Estimates for ideal, clean interfaces

[estimated r²SCAN+rVV10] P63/m Nb3Se4(10-10) on Pm-3m YZn(110): W_sep = 2.02 J m-2
[estimated r²SCAN+rVV10] hexagonal Hf(0001) on top of cubic Ba2MgWO6(111) (remark: this method failed a lab check: work of separation): W_sep = 1.76 J m-2
[estimated r²SCAN+rVV10] orthorhombic FeP2(001) on top of ilmenite-type CaSnO3(0001): W_sep = 1.13 J m-2
[estimated r²SCAN+rVV10] Pm-3m TmAu(111) on P42/nmc HfO2(001) (remark: this method failed a lab check: work of separation): W_sep = 1.77 J m-2
[estimated r²SCAN+rVV10] orthorhombic BaAu2P4(001) on top of tetragonal CdZnTe2(112) [zincblende (110)]: W_sep = 0.64 J m-2
[estimated r²SCAN+rVV10] hexagonal HfB2(10-11) on top of hexagonal YB2(10-11): W_sep = 2.76 J m-2
[estimated r²SCAN+rVV10] cubic LaSb(100) on top of tetragonal LaOCl(001) (remark: this method failed a lab check: work of separation): W_sep = 0.29 J m-2
[estimated r²SCAN+rVV10] CrB-type TaB(010) on top of rhombohedral CdCl2(0001) (remark: this method failed a lab check: work of separation): W_sep = 1.54 J m-2